Values estimated by a neural network for real and hypothetical materials:

BaNiCuPb [#187] by ML-r2SCAN → absorption of a small sphere in water (700 to 1350 nm) 6.90 μm²/μm³
La15Sc9Te16Se8 [#176] by ML-r²SCAN+rVV10 → absorption of a small sphere in water (700 to 1350 nm) 13.9 μm²/μm³